Surrogate-model predictions

crystal & theory & work of separation [J/m²] \\
\hline
I4/m Hf₅Te₄(110)/Fd3̄m LaRh₂(110) & surrogate r²SCAN+rVV10 & 2.54 \\
P3̄m1 TiSe₂(0001)/I4/mcm CuAl₂(110) & surrogate r²SCAN+rVV10 & 0.86 \\